Learned estimates of DFT results.

[ML-r²SCAN] Li7TlRe2O12 in P2_12_12: static relative permittivity = 14
[ML-r2SCAN+rVV10 with HSE06 band edges] Pd(001)/LiGaO2(010): φBn = 2.1 eV